| Formula | Space group | System | Method | Change in net magnetisation [μB] |
|---|---|---|---|---|
| Sr₆YSc(BO₃)₆ | R3̄, No. 148 | neutral vacant scandium site, Sc-rich | ML-r²SCAN | 1.65 |
| Mg₅IrRh₆ | Cmmm, No. 65 | neutral vacant rhodium site, Rh-rich | ML-r²SCAN | -0.01 |
| Y4CuAg3Pd4 | P2/m | neutral Cu vacancy, Cu-rich | ML-r²SCAN | 0.00 |
| Ag₃BO₃ | R3̄c, No. 167 | neutral vacant oxygen site, O-rich | ML-r²SCAN | 0.00 |